Nb2W (010) in Cm by ML-r2SCAN => surface energy 2.66 J/m2
Si-Ga-O-N glass (cation ratio Si:Ga = 56:44, N/(N+O) = 0.56) by ML-r²SCAN with HSE06's shift (remark: a learned potential made the glass; this method failed a lab check) => predicted Tauc gap 3.93 eV
Cs4CdPtTe4 in Ibam, (010) surface by ML-r²SCAN+rVV10 => ionization potential 2.94 eV
Ca2Co2I (001) in P2/m by ML-r²SCAN+rVV10 => surface energy 0.33 J/m2
Na2PdSnO4 in P2/m by ML-r2SCAN => predicted band gap 1.27 eV
Ac2AgSbS5 in Ima2 by ML-GW (G0W0 from r²SCAN) => predicted band gap 2.35 eV
Ga–Ge–Te glass (20 at.% Ga, 17 at.% Ge and 63 at.% Te) by ML-r²SCAN+rVV10 (remark: a learned potential made the glass) => formation energy -0.11 eV/atom
triclinic CaGe2O5, Ca_Ge–Ge_Ca double antisite, charge: 0 by ML-r2SCAN => energy to exchange two nearby atoms 4.56 eV
LaTi2Si6O15 in P21212, temperature: 300 K by ML-r²SCAN+U => isotopically pure lattice thermal conductivity 2.70 W/(m K)
silicon tin titanium hafnium oxide glass (Sn/(Si+Sn+Ti+Hf) = 0.11, Ti/(Si+Sn+Ti+Hf) = 0.06, Hf/(Si+Sn+Ti+Hf) = 0.06) by ML-r2SCAN (remark: a learned potential made the glass) => static dielectric constant 5.26
Ba3GaCoNi2Ge2 in P1 by ML-r2SCAN => plasma frequency 1.72 eV
Mg5IrAg4 in P4/mmm by ML-r2SCAN => shear modulus 35.6 GPa
Cu2O(110) on an YScO3(110) substrate by ML-r²SCAN+rVV10 with HSE06 band edges => valence offset (film less substrate) 2.19 eV
monolayer GaS on Ir(110) by ML-r²SCAN+rVV10 with HSE06 band edges (remark: this method failed a lab check) => electron barrier 0.93 eV
pyrochlore In2Ir2O7 by ML-HSE06 => predicted band gap 0.05 eV
SrH4P2O6 (001) in P-1 by ML-r²SCAN+rVV10 => ionization potential 7.37 eV
CaC2O4 in Pmna, N at the O position by ML-r²SCAN with HSE06 band edges (remark: further charges may be stable) => transition level above valence band (+1/0) 2.44 eV
LaZrNbO6 in C2/m by ML-PBE0 => predicted band gap 6.25 eV
interface of In0.25Ga0.75As0.1875Sb0.8125 with Mg0.3125Hg0.6875S, strained to InAs (110) by ML-HSE06 + SOC (remark: this method failed a lab check) => hole barrier from the first layer into the second 1.36 eV
crystalline TaHfN2 on amorphous Al2O3 by ML-r2SCAN (remark: a learned potential made the glass) => unrelaxed work of separation 1.05 J/m²
BeSi3 in contact with amorphous HfO2, with 2 interfacial O atoms per nm² by ML-r2SCAN (remark: a learned potential made the glass) => unrelaxed work of separation 3.13 J/m²
CdGeAsP in I212121 by ML-HSE06 => predicted band gap 1.10 eV
Pt3Ga/c-BN(110) by ML-r²SCAN with HSE06 band edges (remark: this method failed a lab check) => electron barrier 2.88 eV
Ba2CuTe3 (11-2) in P21/c by ML-r²SCAN+D4 => surface energy 0.38 J/m2